Sb2TeSe2(0001) (R3m) on a BaTiO3(100) (P4mm) substrate | ML-r2SCAN+rVV10 with HSE06 band edges | valence offset (film less substrate) 1.91 eV
amorphous La57Si28Al15 oxide | ML-r²SCAN (remark: a learned potential made the glass) | formation energy -3.45 eV/atom
Al2Nb3Fe10Sn5 (Imm2) | ML-r²SCAN | shear modulus 73 GPa
LiF(100) (Fm-3m) on a SrS(100) (Fm-3m) substrate | ML-r2SCAN+rVV10 with HSE06 band edges | valence offset (film less substrate) -4.69 eV
tetragonal AlAs2Sc (I-42d), pair of Al_Sc and Sc_Al antisite defects, charge: 0 | ML-r2SCAN+rVV10 | energy to exchange two nearby atoms 0.46 eV
Cs2Cu4O3 (C2/m) | ML-r²SCAN | shear modulus 8.2 GPa
monoclinic P35Ti26 (C2/m), (20-1)-oriented surface | ML-r²SCAN | surface energy 1.02 J/m2
amorphous gallium-germanium-tellurium-selenium (13 at.% Ga, 9 at.% Ge, 54 at.% Te and 24 at.% Se) | ML-r2SCAN with HSE06's shift (remark: a learned potential made the glass; this method failed a lab check) | predicted Tauc gap 0.76 eV
rhombohedral BInS3 (R-3) | ML-r2SCAN+rVV10 | shear modulus 21.0 GPa
orthorhombic ErNaO4Si (Pnma) | ML-HSE06 | energy of formation -3.11 eV/atom
Si1−xSnx (x = 0.125)/Si1−xGex (x = 0.3125) heterojunction on a (001) Si0.75Ge0.25 substrate | ML-HSE06 + SOC (remark: this method failed a lab check) | hole barrier from the first layer into the second 0.17 eV
rhombohedral Ba2SeTe (R3m) | ML-HSEsol | energy of formation -2.13 eV/atom
LiAlTiO4 (Imma), (001) surface | ML-r²SCAN | surface energy 1.14 J/m2
cubic F6NRb (Fm-3m) | ML-HSE06 | predicted band gap 5.29 eV
niobium-silver-tin metallic glass (60 at.% Nb, 29 at.% Ag and 11 at.% Sn) | ML-r2SCAN+rVV10 (remark: a learned potential made the glass) | density 8.72 g/cm³
amorphous arsenic-tellurium-selenium (29 at.% As, 48 at.% Te and 23 at.% Se) | ML-r2SCAN+rVV10 (remark: a learned potential made the glass) | Young's modulus 17.5 GPa